Output of a DFT surrogate

* Ag12Sn5Te4Se4 (I-4m2), (112) surface: ML-r2SCAN+rVV10 work function 4.7 eV
* monoclinic Ag2ZnPdSe3S (Cm, No. 8): ML-r2SCAN+rVV10 formation energy -0.3 eV atom⁻¹
* Y0.94Hf0.06O1.53 glass: ML-r²SCAN (remark: a learned potential made the glass) dielectric constant κ (static) 19
* hexagonal Ru3Fe (P6_3/mmc, No. 194), (11-20) facet: ML-r²SCAN work function 4.5 eV